crystal, space group, theory, predicted band-gap energy [eV]
orthorhombic Y₂AgTe, Cmcm, ML-r2SCAN, 0.00
cubic CeS₄Ir₂, F4̄3m, ML-r2SCAN, 0.00
tetragonal Zr₁₀Sc₆Nb₄CuPd, P4/mcc, ML-r2SCAN, 0.00
tetragonal KAgGa₂O₄, I4̄, ML-r2SCANh, 2.37